Output of a DFT surrogate (not simulated directly):

With ML-r²SCAN+rVV10, we obtain for TlLaGeS₄ in No. 4 an electron band mass of 1.0 m_0.
Calculations on Lu₃Be₃GaO₇F₄ in No. 140 with ML-r2SCAN yield an electron band mass of 0.5 m_0.
Calculations on Cs₄ZrO₄ in No. 14 with ML-r²SCAN+rVV10 yield an electron band mass of 0.5 m_0.
With ML-r²SCAN+rVV10, we obtain for barium thioaluminate in No. 125 an electron band mass of 0.5 m_0.
Calculations on Rb₂Fe(SN₄)₂·6H₂O in No. 14 with ML-r²SCAN+U yield an electron band mass of 13 m_0.
Calculations on Cs2MnGeBr6 in Fm-3m with ML-r²SCAN+U+rVV10 yield an electron band mass of 0.4 m_0.
With ML-r2SCAN, we obtain for Li₂PbGeSe₃S in No. 8 an electron band mass of 0.4 m_0.
Calculations on GaAsS₄ in No. 82 with ML-r2SCAN yield an electron band mass of 0.9 m_0.
Calculations on NASICON-type Ti₄Sn(PO₄)₆ with ML-r2SCAN yield an electron band mass of 25 m_0.
With ML-r²SCAN+rVV10, we obtain for Ba2InScTe5 in P-1 an electron band mass of 0.6 m_0.
Calculations on C₂₁H₃₀CuF₆Sb in No. 146 with ML-r²SCAN+rVV10 yield an electron band mass of 4 m_0.
Calculations on Al2In2SiSe8 in R3m with ML-HSE06 with spin-orbit coupling where it matters, over all directions yield an electron band mass of 0.22 m_0.
Calculations on NTeSe in P21/c with ML-r²SCAN+rVV10 yield an electron band mass of 0.4 m_0.
With ML-r2SCAN, we obtain for TiSF₂ in No. 20 an electron band mass of 1.9 m_0.
With ML-r2SCAN, we obtain for NaSr₄Ru₃O₁₂ in No. 14 an electron band mass of 6 m_0.
With ML-r2SCAN, we obtain for Ag2PdF5 in Immm an electron band mass of 2.4 m_0.
Calculations on lithium niobate in No. 15 with ML-r2SCAN yield an electron band mass of 4 m_0.
With ML-r²SCAN+rVV10, we obtain for Ga₂SnSiS₆ in No. 43 an electron band mass of 1.1 m_0.
Calculations on RaSn₂H₆ in No. 12 with ML-r²SCAN+rVV10 yield an electron band mass of 0.4 m_0.
Calculations on BiI₂Br₂ in No. 2 with ML-r²SCAN+rVV10 yield an electron band mass of 1.6 m_0.
With ML-r2SCAN, we obtain for NaGe₂O₂(NO₄) in No. 15 an electron band mass of 4 m_0.
With ML-r2SCAN, we obtain for HCuClO₆ in No. 149 an electron band mass of 8 m_0.
With ML-r2SCAN, we obtain for TeS2 in P212121 an electron band mass of 0.9 m_0.
With ML-r2SCAN, we obtain for CuMg₂F₆ in No. 64 an electron band mass of 26 m_0.
With ML-r²SCAN+rVV10, we obtain for TlLiScBr₅ in No. 15 an electron band mass of 2.2 m_0.
Calculations on NiSiTeO₆ in No. 163 with ML-r²SCAN+U yield an electron band mass of 0.5 m_0.
Calculations on CaLaBiTe in No. 160 with ML-r²SCAN+rVV10 yield an electron band mass of 0.4 m_0.
Calculations on Cu₉V₄O₁₈Cl₂ in No. 2 with ML-r²SCAN+U yield an electron band mass of 9 m_0.
Calculations on Pb15Zr16PoO48 in P1 with ML-r2SCAN yield an electron band mass of 0.9 m_0.
With ML-r²SCAN+rVV10, we obtain for RbKRuCl₆ in No. 149 an electron band mass of 19 m_0.
With ML-r2SCAN, we obtain for Ag2CuBiF6 in P21/c an electron band mass of 1.2 m_0.
Calculations on Ag₃InF₆ in No. 148 with ML-r²SCAN+rVV10 yield an electron band mass of 0.5 m_0.